Surrogate-model predictions

1. Ga1 In1 O4 Zn1 (P2/m), Ti_In–Fe_Ga pair, compositionally ordered alloy: estimated HSE (remark: shallow levels aren't counted) (0/+) charge transition level above the VBM 2.36 eV
2. hexagonal La2O3 (P-3m1), Zn_La–S_O pair: estimated HSE (remark: shallow levels aren't counted) (3+/5+) charge transition level above the VBM 1.34 eV
3. β-Si3N4, Y_Si–Ag_Si pair: ML-HSE (remark: shallow levels aren't counted) (−/0) charge transition level above the VBM 0.93 eV
4. monoclinic HfO2 (P21/c), W_Hf–W_Hf pair: surrogate HSE (remark: shallow levels aren't counted) (3+/4+) charge transition level above the VBM 2.34 eV